Estimated by a model fitted to DFT

- ZnTe (F-43m), Y migration by the vacancy mechanism, zinc-blende, on Zn's site, paired with a vacancy of Zn, charge -1: surrogate DFT (r2SCAN) migration barrier 1.47 eV
- rutile SnO2, Ti–Ge defect pair (TiSn–GeSn): estimated hybrid DFT (HSE06) (remark: shallow levels aren't counted) donor level (+1/0) above Ev 0.54 eV
- Al2O3 (R-3c), Sb migration by the interstitial mechanism, corundum, charge +1: ML-predicted DFT (r2SCAN) migration barrier 1.98 eV
- SiC (F-43m, #216), migration of the H_C–V_C pair, 3C, 1- charge state: ML-estimated DFT (r2SCAN) migration barrier 3.2 eV
- m-ZrO2, N–Ba defect pair (NO–BaZr): ML-estimated hybrid DFT (HSE06) complex binding energy ((Ba_Zr–N_O)••• from Ba_Zr× + N_O•••, positive = bound) 2.92 eV
- zinc blende BN, Sr–Li defect pair (SrB–LiB): ML-hybrid DFT (HSE06) (remark: shallow levels aren't counted) acceptor level (0/−1) above Ev 1.57 eV
- ordered In0.5Ga0.5As (P-4m2, #115), Lu_i diffusion, ordered zinc-blende, 1+ charge state: ML-estimated DFT (r2SCAN) migration barrier 1.04 eV
- zinc-blende GaAs (F-43m), Ni on Ga's site next to Se on As's site: ML-estimated hybrid DFT (HSE06) complex binding energy ((Ni_Ga–Se_As)× from Ni_Ga′ + Se_As•, positive = bound) 0.47 eV
- ZnSe, Nb_i diffusion, 1+ charge state: ML-predicted hybrid DFT (HSE06) migration barrier 0.96 eV
- GaP, Cl–vacancy defect pair (Cl_i–V_P): surrogate hybrid DFT (HSE06) complex binding energy (n-type limit, EF = Ec, positive = bound) 1.13 eV
- ordered Hf0.5Zr0.5O2 (Pc, #7), Cu_i diffusion, ordered ferroelectric, 2+ charge state: surrogate DFT (r2SCAN) migration barrier 1.78 eV
- GaN, vacancy–Te defect pair (VGa–TeN): surrogate hybrid DFT (HSE06) complex binding energy ((Te_N–V_Ga)× from Te_N• + V_Ga′, positive = bound) 4.2 eV
- diamond cubic Si (Fd-3m), Mg on Si's site next to interstitial Si: ML-estimated hybrid DFT (HSE06) (remark: shallow levels aren't counted) double donor level (+2/+1) above Ev 0.53 eV
- zinc blende Si0.5Ge0.5 (F-43m, #216), Y–Sn defect pair (YSi–SnGe), ordered alloy phase: ML-estimated hybrid DFT (HSE06) complex binding energy ((Sn_Ge–Y_Si)× from Sn_Ge× + Y_Si×, positive = bound) 0.19 eV
- BAs (F-43m), Si migration by the interstitial mechanism, zinc-blende, charge +1: ML-estimated hybrid DFT (HSE06) migration barrier 1.44 eV
- o-HfO2 (Pca21, #29), vacancy–In defect pair (VHf–InHf): surrogate hybrid DFT (HSE06) complex binding energy ((In_Hf–V_Hf)′′′′′ from In_Hf′ + V_Hf′′′′, positive = bound) -0.46 eV
- Si2N2O (Cmc21, #36), Mn–La defect pair (Mn_i–La_Si): ML-hybrid DFT (HSE06) (remark: shallow levels aren't counted) double donor level (+2/+1) below Ec 5.56 eV
- α-quartz SiO2, H–P defect pair (H_i–P_O): surrogate hybrid DFT (HSE06) complex binding energy (neutral pair from neutral constituents, positive = bound) 4.7 eV
- α-quartz GeO2 (P3121, #152), N–C defect pair (NO–CO): ML-predicted hybrid DFT (HSE06) complex binding energy (neutral pair from neutral constituents, positive = bound) 2.08 eV
- β-Si3N4, vacancy–Be defect pair (VN–BeSi): surrogate hybrid DFT (HSE06) (remark: shallow levels aren't counted) double donor level (+2/+1) below Ec 5.77 eV
- AlN, N–Fe defect pair (N_i–Fe_Al): ML-estimated hybrid DFT (HSE06) (remark: shallow levels aren't counted) donor level (+1/0) above Ev 1.72 eV
- bixbyite In2O3, vacancy–S defect pair (VIn–SO): estimated hybrid DFT (HSE06) complex binding energy (Fermi level at the host's own trapped hole's level, positive = bound) 5.1 eV
- ZnGaInO4 (P2/m, #10), Ge–Al defect pair (GeGa–AlZn), ordered alloy phase: ML-hybrid DFT (HSE06) complex binding energy ((Al_Zn–Ge_Ga)•• from Al_Zn• + Ge_Ga•, positive = bound) -0.36 eV
- molybdenite (MoS2) (P63/mmc, #194), Se–In defect pair (SeS–InMo): ML-estimated hybrid DFT (HSE06) complex binding energy (neutral pair from neutral constituents, positive = bound) -0.03 eV